Formula	Method	Remark	low-frequency dielectric constant
amorphous Co83B17 oxide	ML-r2SCAN	a learned potential made the glass	11.9
amorphous antimony-tellurium-selenium-sulfur (30 at.% Sb, 4 at.% Te, 52 at.% Se and 14 at.% S)	ML-r2SCAN	a learned potential made the glass	24.4
a-Si18.6Nb10.5W1.9O69	ML-r2SCAN	a learned potential made the glass	7.40
a-Zr15.5Bi11.3Ti8.5O64.8	ML-r2SCAN	a learned potential made the glass	26.0
a-Al24.4Si8La5.6Zr2O49.8N10.2	ML-r2SCAN	a learned potential made the glass	11.3
amorphous Nb78Ag11Ga7Hf4 oxide	ML-r2SCAN	a learned potential made the glass	22.6
a-Te25.8Bi5.8Ta2.4O66.1	ML-r2SCAN	a learned potential made the glass	24.2
a-Si20.1Al9.7B6.1O64	ML-r2SCAN	a learned potential made the glass	4.45
a-Ti22.9Ta6.8Si2.6O67.8	ML-r2SCAN	a learned potential made the glass	23.7
a-B16.3W9.8Nb3.9Al2.6O67.4	ML-r2SCAN	a learned potential made the glass	7.03
amorphous germanium-antimony-tellurium-selenium (19 at.% Ge, 10 at.% Sb, 52 at.% Te and 19 at.% Se)	ML-r2SCAN	a learned potential made the glass	24.2
a-SiCN:H (16 at.% Si, 24 at.% C, 12 at.% N and 48 at.% H, density 2.273 g/cm³)	ML-r2SCAN	a learned potential made the glass	5.99